Within ML-r²SCAN, Mn2ZrSi [Fm-3m] is found to have a reflectance at 550 nm of 48.1 %.
Within ML-r²SCAN, Ba2IrPt3Au4 [P-4m2] is found to have a reflectance at 550 nm of 52.7 %.
Ta2Ni9Ag [Pm] was studied in ML-r²SCAN, where its reflectance at 550 nm equals 60.1 %.
Within ML-r²SCAN, Sr3CaAl9Cu2 [Cmmm] is found to have a reflectance at 550 nm of 57.3 %.
Within ML-r²SCAN, PtAgLa2 [P4/mmm] is found to have a reflectance at 550 nm of 49.7 %.
La2Cu5Al2 [P4/mmm] was studied in ML-r²SCAN, where its reflectance at 550 nm equals 59.0 %.
Within ML-r²SCAN, YNi12P6 [Cmc21] is found to have a reflectance at 550 nm of 48.6 %.
Within ML-r²SCAN, NbS3 [P21/m] is found to have a reflectance at 550 nm of 35.2 %.
Within ML-r²SCAN+rVV10, La4ZnIn4Bi4Au [P-4m2] is found to have a reflectance at 550 nm of 54.5 %.
Within ML-r²SCAN, Sr2HfRu6 [C2/m] is found to have a reflectance at 550 nm of 60.1 %.
Within ML-r²SCAN, LaPt5Te [P4/mmm] is found to have a reflectance at 550 nm of 55.0 %.
NbMoAlC [P-3m1] was studied in ML-r²SCAN, where its reflectance at 550 nm equals 42.6 %.
Ca6Mg2In [P-3m1] was studied in ML-r²SCAN, where its reflectance at 550 nm equals 65.2 %.
Pt3Te [I4/mmm] was studied in ML-r²SCAN, where its reflectance at 550 nm equals 59.4 %.
Within ML-r²SCAN, TmMn2 [P63/mmc] is found to have a reflectance at 550 nm of 50.1 %.
Mg5SnPd3Au2 [P21/c] was studied in ML-r²SCAN, where its reflectance at 550 nm equals 69.8 %.